ML estimates for known or invented materials:

- Ge$_{17}$Se$_{77}$Si$_{6}$ glass: ML-r2SCAN+D3 (remark: a learned potential made the glass) predicted gap without tail states 1.81 eV
- Si$_{0.95}$Sc$_{0.05}$O$_{1.975}$ glass: ML-r2SCAN (remark: a learned potential made the glass) predicted band gap (tail states included) 5.10 eV
- Ti$_{0.43}$Sc$_{0.23}$Si$_{0.22}$Ta$_{0.12}$O$_{1.945}$ glass: ML-HSE06 (remark: a learned potential made the glass) predicted band gap (tail states included) 4.34 eV
- Al$_{0.53}$La$_{0.36}$Si$_{0.11}$O$_{1.555}$ glass: ML-r2SCAN (remark: a learned potential made the glass) predicted band gap (tail states included) 4.22 eV
- Si$_{0.52}$Y$_{0.26}$Sr$_{0.22}$O$_{x}$N$_{y}$ glass (N/(N+O) = 0.23): ML-r2SCAN (remark: a learned potential made the glass) predicted band gap (tail states included) 3.51 eV
- amorphous Ge33Ga12Se55: ML-HSE06 (remark: a learned potential made the glass) predicted gap without tail states 2.09 eV
- Si$_{0.47}$Y$_{0.35}$Al$_{0.18}$O$_{x}$N$_{y}$ glass (N/(N+O) = 0.09): ML-r2SCAN (remark: a learned potential made the glass) predicted band gap (tail states included) 4.03 eV
- La$_{0.83}$Si$_{0.17}$O$_{x}$N$_{y}$ glass (N/(N+O) = 0.11): ML-HSE06 (remark: a learned potential made the glass) predicted band gap (tail states included) 4.03 eV
- amorphous As16Ge25S11Te41Se7: ML-r2SCAN+D3 (remark: a learned potential made the glass) predicted gap without tail states 1.13 eV
- La$_{0.54}$Y$_{0.3}$Mg$_{0.16}$O$_{1.42}$ glass: ML-r2SCAN (remark: a learned potential made the glass) predicted band gap (tail states included) 3.75 eV
- amorphous Al39Sc27Si23Ti11 oxide: ML-r2SCAN (remark: a learned potential made the glass) predicted band gap (tail states included) 3.36 eV
- amorphous Si51Al39Y10 oxynitride with 13% N: ML-HSE06 (remark: a learned potential made the glass) predicted band gap (tail states included) 4.83 eV